Rough figures, taken from calculations and perturbed at random.

Our approximate hybrid DFT (HSE06) estimate of the metastable transition level ε(0/-) measured from the VBM for La on Al's site next to Si on Al's site in alpha-Al2O3 (R-3c) is 6.12 eV.
The 3D migration energy barrier Em obtained with approximate DFT (r2SCAN) for diffusion of Zn-site Cu via Zn vacancies in SeZn (F-43m, zinc-blende, q = -2, unpaired electrons: 1) is about 1.11 eV.
Method: approximate DFT (r2SCAN); property: ΔE_seg (GaN bulk → interface); structure: bismuth occupying the nitrogen site at the boundary between the In0.25Ga0.75N layer and the underlying GaN(0001) (0.95×10¹⁴ cm⁻²); value: about -1.0 eV.
The valence band offset (MoSe2 relative to WS2) that approximate r²SCAN+rVV10 with HSE06 band edges assigns to hexagonal MoSe2(0001) deposited on hexagonal WS2(0001) is 0.35 eV.
The conduction band offset (SnO relative to GaS) obtained with approximate r²SCAN+rVV10 with HSE06 band edges for the SnO/GaS vdW heterojunction is about 1.6 eV.
In the case of the La_Zr–V_O center in baddeleyite (O2Zr), the lowest total energy found for defects 5.02 Å apart minus that of the nearest pair in the +1 charge state from approximate DFT (r2SCAN) is about 1.13 eV.
Using approximate hybrid DFT (HSE06), we find that the transition level ε(2+/0) measured from the VBM for the O_i–O_i center in 4H-CSi (remark: O_i–O_i(+2) can rearrange into a lower defect) is about 0.70 eV.
Checked the approximate DFT (r2SCAN) ΔE_seg (bulk Ge → interface) for Si0.5Ge0.5 on Ge(001) with a substitutional In impurity (Ge or Si site) at the interface (0.78×10¹⁴ cm⁻²) (remark: the alloy is an ordered stand-in) and got about 0.06 eV.
Within the approximate HSE06 + spin-orbit coupling approximation, the conduction band offset (Hg0.4375Zn0.5625S0.4375Se0.5625 relative to MgS0.8125Se0.1875) for MgS0.8125Se0.1875/Hg0.4375Zn0.5625S0.4375Se0.5625 on GaAs(001) takes the value -1.3 eV.
Property: change in the band offsets of Al0.25Ga0.75N relative to GaN; system: phosphorus occupying the nitrogen site at the boundary between the Al0.25Ga0.75N layer and the underlying GaN(0001) (0.71×10¹⁴ cm⁻²); approximate DFT (r2SCAN) value: -0.05 eV.
With approximate HSE06 + spin-orbit coupling, the valence band offset (AlAs0.875P0.125 relative to Al0.875Ga0.125As) for an AlAs1−xPx (x = 0.125)/AlxGa1−xAs (x = 0.875) heterostructure, strained to GaAs (001) is about 0.06 eV.
Applied to the Ge-site P impurity in the a-Ti0.33(Si,Ge)0.67 contact layer on Si0.5Ge0.5 (sample 3, site 3, coordination shell: 4 Ti, 2 Si), approximate HSE06 (Ansatz, unrelaxed, k points: 2) gives the ΔE_seg (bulk reference) as -0.96 eV.
For AlP/Al0.25Ga0.75P on Al0.25Ga0.75P(110), approximate HSE06 + spin-orbit coupling gives the conduction band offset (Al0.25Ga0.75P relative to AlP) as about 0.33 eV.
Within approximate r²SCAN+rVV10 with HSE06 band edges, the n-type Schottky barrier height for a Re(0001) coating on Pb-ended PbTiO3(100) comes to about 0.7 eV.
